Approximate values from a learned model (not simulated directly)

We ran ML-r2SCAN with HSE06's shift on a-Zn–Sb–Te–S (7 at.% Zn, 7 at.% Sb, 68 at.% Te and 18 at.% S) (remark: a learned potential made the glass; this method failed a lab check) and found that its estimated Tauc gap is 0.6 eV.
We ran ML-r2SCAN with HSE06's shift on amorphous Si33Zr46As21 (remark: a learned potential made the glass; this method failed a lab check) and found that its estimated Tauc gap is 2.7 eV.
We ran ML-r2SCAN with HSE06's shift on amorphous Ge27Se48Te25 (remark: a learned potential made the glass; this method failed a lab check) and found that its estimated Tauc gap is 1.1 eV.
When a-Si$_{0.68}$La$_{0.18}$Sr$_{0.14}$O$_{x}$ is calculated with ML-r2SCAN with HSE06's shift (remark: a learned potential made the glass; this method failed a lab check), the estimated Tauc gap is 6.5 eV.
When amorphous lanthanum boron oxide (B/(La+B) = 0.37) is calculated with ML-r2SCAN with HSE06's shift (remark: a learned potential made the glass; this method failed a lab check), the estimated Tauc gap is 5.7 eV.
When amorphous Zr49Al38Ti13 oxide is calculated with ML-r2SCAN with HSE06's shift (remark: a learned potential made the glass; this method failed a lab check), the estimated Tauc gap is 4.4 eV.
We ran ML-r2SCAN with HSE06's shift on amorphous Zr63Sr26Fe11 oxide (remark: a learned potential made the glass; this method failed a lab check) and found that its estimated Tauc gap is 4.7 eV.
We ran ML-r2SCAN with HSE06's shift on a-Hf-W-Sr-O-N (cation ratio Hf:W:Sr = 54:38:8, N/(N+O) = 0.06) (remark: a learned potential made the glass; this method failed a lab check) and found that its estimated Tauc gap is 3.9 eV.
We ran ML-r2SCAN with HSE06's shift on a-Ba$_{0.52}$Y$_{0.26}$Al$_{0.22}$O$_{x}$ (remark: a learned potential made the glass; this method failed a lab check) and found that its estimated Tauc gap is 4.6 eV.
When amorphous Si7Se51S42 is calculated with ML-r2SCAN with HSE06's shift (remark: a learned potential made the glass; this method failed a lab check), the estimated Tauc gap is 1.8 eV.
When a-Ge$_{0.56}$Ti$_{0.28}$B$_{0.16}$O$_{x}$ is calculated with ML-r2SCAN with HSE06's shift (remark: a learned potential made the glass; this method failed a lab check), the estimated Tauc gap is 4.8 eV.
When amorphous Ge46Sb8Se34S12 is calculated with ML-r2SCAN with HSE06's shift (remark: a learned potential made the glass; this method failed a lab check), the estimated Tauc gap is 0.7 eV.
When amorphous Ga61Sn32Si7 oxide is calculated with ML-r2SCAN with HSE06's shift (remark: a learned potential made the glass; this method failed a lab check), the estimated Tauc gap is 2.9 eV.
When a-SiYO$_{x}$ (Si:Y = 81:19) is calculated with ML-r2SCAN with HSE06's shift (remark: a learned potential made the glass; this method failed a lab check), the estimated Tauc gap is 6.7 eV.
We ran ML-r2SCAN with HSE06's shift on a-HfAlWO$_{x}$ (Hf:Al:W = 76:19:5) (remark: a learned potential made the glass; this method failed a lab check) and found that its estimated Tauc gap is 4.6 eV.
We ran ML-r2SCAN with HSE06's shift on a-Ge–Te (8 at.% Ge and 92 at.% Te) (remark: a learned potential made the glass; this method failed a lab check) and found that its estimated Tauc gap is 0.5 eV.